Learned estimates of DFT results for real and hypothetical materials (not simulated directly)

## Sr2Mg4MnGe2S11(130) [Cmc2_1], from the bulk band edges
ML-HSE06 results
VBM depth below vacuum: 6.02 eV

## Ra(OH)Cl(210) [Pnma], from the bulk band edges
ML-HSE06 results
VBM depth below vacuum: 6.96 eV

## Mg3Zn3Ni2Se4O4(010) [Cm], from the bulk band edges
ML-HSE06 results
VBM depth below vacuum: 5.74 eV

## ZnNiB2O5(1-11) [P-1], from the bulk band edges
ML-HSE06 results
VBM depth below vacuum: 7.77 eV